| Crystal | Theory | Electron barrier [eV] |
|---|---|---|
| Pb(111) on SiO2(110) (rutile structure) | ML-r2SCAN+rVV10 with HSE06 band edges | 2.7 |
| Zn(0001) in contact with LaOCl(001) (matlockite type) | ML-r2SCAN+rVV10 with HSE06 band edges | 1.7 |
| In(101) in contact with SrO(110) (rock salt type) | ML-r2SCAN+rVV10 with HSE06 band edges | 1.2 |
| Ni(111) in contact with CaF2(110) (fluorite type) | ML-r2SCAN+rVV10 with HSE06 band edges | 4.4 |
| In(101) on BaF2(111) (fluorite structure) | ML-r2SCAN+rVV10 with HSE06 band edges | 3.0 |
| Sb(0001) in contact with Sc2Si2O7(110) (thortveitite type) | ML-r2SCAN+rVV10 with HSE06 band edges | 2.3 |
| Pd(111) in contact with Li2O(111) (antifluorite type) | ML-r2SCAN+rVV10 with HSE06 band edges | 5.2 |
| CuAu(101) in contact with TiO2-terminated BaTiO3(001) (cubic perovskite type) | ML-r2SCAN+rVV10 with HSE06 band edges | 0.1 |
| In(101) in contact with MgF2(101) (rutile type) | ML-r2SCAN+rVV10 with HSE06 band edges | 2.7 |
| Ag(001) in contact with Ta3N5(011) (pseudobrookite type) | ML-r2SCAN+rVV10 with HSE06 band edges | 0.0 |
| Cu(111) on ZrO2(100) (polar orthorhombic hafnia structure) | ML-r2SCAN+rVV10 with HSE06 band edges | 1.4 |
| Pd(001) in contact with KCl(001) (rock salt type) | ML-r2SCAN+rVV10 with HSE06 band edges | 2.8 |
| Hf(0001) in contact with LaAlO3(10−10) (rhombohedral perovskite type) | ML-r2SCAN+rVV10 with HSE06 band edges | 1.2 |
| V(110) in contact with AlF3(10−10) (rhombohedral trifluoride type) | ML-r2SCAN+rVV10 with HSE06 band edges | 3.5 |
| Cd(0001) in contact with SrF2(111) (fluorite type) | ML-r2SCAN+rVV10 with HSE06 band edges | 3.2 |
| Bi(0001) in contact with Y2O3(110) (bixbyite type) | ML-r2SCAN+rVV10 with HSE06 band edges | 3.1 |